1. CuInSeS (space group R3m): ML-r2SCAN meta-GGA compression modulus 65 GPa